Surrogate-model predictions

tetragonal SrTiO3, Cu_Ti substitutional defect and a single Be atom replacing Ti side by side | ML-HSE06 | complex binding energy for total charge -1: 0.76 eV
wurtzite GaN, nearest-neighbor pair of interstitial Be and a missing Ga atom | ML-HSE06 | pair binding energy at total charge +2: 2.1 eV
diamond cubic Si (Fd-3m), first-neighbour pair formed by one S atom in place of a host Si atom and a single Li interstitial | ML-predicted HSE06 | Fermi-level-dependent binding energy at the conduction band's bottom: 0.78 eV
beta-Ga2O3, substitutional Si on the Ga site immediately neighbouring P at a site normally held by Ga | ML-predicted HSE06 | fixed-charge binding energy for P_Ga(+2) + Si_Ga(+1) → P_Ga–Si_Ga(+3): -0.48 eV
diamond-cubic Ge, Li_i defect adjacent to F at a site normally held by Ge | ML-predicted HSE06 | association energy for F_Ge(-1) + Li_i(+1) → F_Ge–Li_i(0): 1.13 eV
α-Al2O3 (R-3c), Sn_Al substitution beside hafnium in place of one aluminum atom | estimated HSE06 | complex binding energy, Hf_Al(+1) + Sn_Al(-1) → Hf_Al–Sn_Al(0): 1.55 eV
hexagonal La2O3 (P-3m1), 1NN complex of In occupying one La site with B occupying one La site | ML-estimated HSE06 | binding energy associated with B_La(0) + In_La(0) → B_La–In_La(0): 0.38 eV
m-ZrO2, F_O-S_O pair | surrogate HSE06 | binding energy for F_O(+1) + S_O(0) → F_O–S_O(+1): 0.23 eV
4H-SiC, Al on C's site next to Hf on C's site | estimated HSE06 | charge-neutral pair binding energy: 0.96 eV
polar orthorhombic HfO2, Be_Hf substitution paired with a vacant O site | estimated HSE06 | equilibrium binding energy at the host's own trapped hole's level: 1.26 eV
zinc-blende InP, Cu at an interstitial site with a single F interstitial as its nearest neighbour | ML-estimated HSE06 | complex binding energy, Cu_i(+1) + F_i(+1) → Cu_i–F_i(+2): -0.09 eV
bixbyite Y2O3, Hf in place of one Y atom next to I at an O site | estimated HSE06 | complex binding energy for total charge -2: 0.79 eV
α-quartz SiO2 (P3221), Re_Si substitutional defect directly beside the Ge-on-Si substitution | ML-estimated HSE06 | energy released by the reaction Ge_Si(0) + Re_Si(+2) → Ge_Si–Re_Si(+2): -0.01 eV
wurtzite AlN, Mg-on-Al substitution next to the K_i defect | estimated HSE06 | binding energy (positive if they attract) (Mg_Al(0) + K_i(+1) → Mg_Al–K_i(+1)): 0.38 eV
bulk hexagonal BN, C on B's site next to interstitial Fe | ML-predicted HSE06 | pair binding energy (C_B(-1) + Fe_i(0) → C_B–Fe_i(-1)): 2.33 eV
wurtzite zinc(II) oxide, vanadium at an interstitial site neighboring a missing O atom | surrogate HSE06 | association energy (V_O (q = 0) + vanadium_i (q = +2) → (V_O-vanadium_i) (q = +2), positive if bound): 0.45 eV
orthorhombic Si2N2O, single S atom replacing N adjacent to K at a site normally held by Si | ML-predicted HSE06 | pair binding energy at total charge -1: 2.66 eV
zinc-blende SiGe, Ag on Ge's site next to O on Ge's site, an ordered alloy | surrogate HSE06 | binding energy (positive if they attract) (Ag_Ge(0) + O_Ge(+1) → Ag_Ge–O_Ge(+1)): 1.37 eV
diamond, N_C-Co_i complex | estimated HSE06 | neutral complex dissociation energy: 2.88 eV
rhombohedral perovskite LaAlO3, Hf_Al-Cr_i pair | ML-HSE06 | charge-conserving binding energy for Hf_Al(+1) + Cr_i(-1) → Hf_Al–Cr_i(0): 0.62 eV
tetragonal rutile SnO2, Cl on O's site next to Zr on Sn's site | ML-HSE06 | reaction energy gain for Cl_O(+1) + Zr_Sn(0) → Cl_O–Zr_Sn(+1): 0.12 eV